Sr2GdPd3O (Pbam)
functional: ML-DFT-r2SCAN
E_f: -1.29 eV/atom

NaCaLaF6 (P3)
functional: ML-r²SCAN0
E_f: -3.92 eV/atom

La2NO (R-3m)
functional: ML-DFT-PBEsol
E_f: -2.23 eV/atom

KNi2In9 (P6/mmm)
functional: ML-DFT-r2SCAN
E_f: -0.17 eV/atom